Pnma PdGe(111) on P-4m2 InGaAs2(001) [zincblende (100)] was studied in ML-r²SCAN+rVV10 with HSE06 band edges (remark: this method failed a lab check), where its n-type barrier height equals 0.2 eV. Ag2RbCl3 (Cmcm, No. 63) was studied in ML-r²SCAN+rVV10, where its effective mass (holes) equals 1.7 mₑ.